Within ML-DFT-r2SCAN, RbFeF$_{4}$ (rubidium tetrafluoroferrate(III)) in Immm, no. 71 is found to have an optical dielectric constant of 2.43.